ML estimates for possibly hypothetical materials (not first-principles results):

a-Ti0.65La0.28Ta0.07O1.89 was studied in ML-r2SCAN+rVV10 (remark: a learned potential made the glass), where its elastic modulus equals 105 GPa.

Within ML-r2SCAN+rVV10, Zn15.4Sn13Ga8.9Al3.2O59.5 glass (remark: a learned potential made the glass) is found to have an elastic modulus of 115 GPa.

Within ML-r2SCAN+rVV10, amorphous Co93Al7 oxide (remark: a learned potential made the glass) is found to have an elastic modulus of 114 GPa.

Zr18.3Si15O66.7 glass was studied in ML-r2SCAN+rVV10 (remark: a learned potential made the glass), where its elastic modulus equals 96 GPa.

Nb17.4Ti7.9Zr5.2O69.6 glass was studied in ML-r2SCAN+rVV10 (remark: a learned potential made the glass), where its elastic modulus equals 91 GPa.

Within ML-r2SCAN+rVV10, Ta25.4Bi4.5O70.1 glass (remark: a learned potential made the glass) is found to have an elastic modulus of 85 GPa.

amorphous Si74B12Hf11Mg3 oxide was studied in ML-r2SCAN+rVV10 (remark: a learned potential made the glass), where its elastic modulus equals 63 GPa.

Within ML-r2SCAN+rVV10, Zn22.2Ta10.1Y8.1O59.6 glass (remark: a learned potential made the glass) is found to have an elastic modulus of 99 GPa.

Within ML-r2SCAN+rVV10, amorphous Zr56Co44 oxide (remark: a learned potential made the glass) is found to have an elastic modulus of 125 GPa.

Mg42.9Zr4.8O52.4 glass was studied in ML-r2SCAN+rVV10 (remark: a learned potential made the glass), where its elastic modulus equals 127 GPa.

Within ML-r2SCAN+rVV10, glassy InBi (atomic ratio In:Bi = 96:4) (remark: a learned potential made the glass) is found to have an elastic modulus of 38 GPa.

MoCoP glass (atomic ratio Mo:Co:P = 16:9:75) was studied in ML-DFT (r2SCAN) (remark: a learned potential made the glass; the modulus is about 15% above a fully relaxed glass's), where its elastic modulus equals 106 GPa.

Within ML-r2SCAN+rVV10, Si21.7Ba14.1Hf2.3O62 glass (remark: a learned potential made the glass) is found to have an elastic modulus of 57 GPa.

Within ML-r2SCAN+rVV10, amorphous Si64Zr13Hf13Fe10 oxynitride with 28% N (remark: a learned potential made the glass) is found to have an elastic modulus of 116 GPa.

amorphous Sb44Ge13Se43 was studied in ML-r2SCAN+rVV10 (remark: a learned potential made the glass), where its elastic modulus equals 24 GPa.

glassy MoNi (atomic ratio Mo:Ni = 58:42) was studied in ML-DFT (r2SCAN) (remark: a learned potential made the glass; the modulus is about 15% above a fully relaxed glass's), where its elastic modulus equals 166 GPa.